| formula | space group | case | method | remark | result |
|---|---|---|---|---|---|
| Ni2Mo5Se5O27 | P-1 | - | ML-r2SCAN+rVV10 | - | shear modulus 32.2 GPa |
| TiNb6Mo | Cmmm | (100) surface | ML-r²SCAN | - | surface energy per unit area 2.29 J m-2 |
| NbAu₂ (10-10) on an InGaSb₂ (112) [zincblende (110)] substrate | - | - | ML-r2SCAN+rVV10 | this method failed a lab check | work of separation W_sep 2.54 J m-2 |
| LaGaO₃ (120) with a Nb (110) overlayer | - | - | ML-r2SCAN+rVV10 with HSE06 band edges | - | ΦBn 1.74 eV |
| (102) CrO₆W surface | P-1 | - | ML-r2SCAN+U+rVV10 | - | surface energy per unit area 0.42 J m-2 |
| La₂Pd₃Sn₄Zn | P-4m2 | - | ML-r²SCAN | - | compression modulus 93 GPa |
| amorphous Si41Zr39B20 oxide | - | - | ML-r2SCAN with HSE06's shift | a learned potential made the glass; this method failed a lab check | predicted optical gap E_opt from Tauc extrapolation 5.65 eV |
| Mo/6H-SiC (000-1) metal-semiconductor junction | - | - | ML-r2SCAN with HSE06 band edges | this method failed a lab check | ΦBn 1.11 eV |
| (102) AlAsCdSe surface | Pmm2 | from the bulk band edges | ML-r2SCAN+rVV10 | - | ionisation energy 5.53 eV |
| H₄La₂O | R-3m | - | ML-HSE | - | predicted E_gap 3.23 eV |
| Cr₂Ge₃Pt₆Sb₃Zr₁₀ | C2/m | - | ML-r²SCAN | - | E_f -0.91 eV atom⁻¹ |
| Al₂BaGe₄O₆Te₃ | P2₁/m | evaluated at temperature T = 300 K | ML-r²SCAN | - | κ_lat without phonon-isotope scattering 1.87 W/mK |
| Tl4Zn2O7 | P21/c | interstitial H | ML-HSE | further charges may be stable | E(+/0) - E_VBM 1.55 eV |
| La2Cu6Ge2Rh17 | P-1 | (113) surface | ML-GGA-PBEsol | - | vacuum work function 4.58 eV |
| non-crystalline silicon tantalum scandium oxynitride (Ta/(Si+Ta+Sc) = 0.09, Sc/(Si+Ta+Sc) = 0.05, N/(N+O) = 0.22) | - | - | ML-HSE | a learned potential made the glass | predicted bandgap energy with band tails included 3.93 eV |
| AgBiCs₂ | Cmcm | - | ML-HSE | - | optical dielectric constant 6.94 |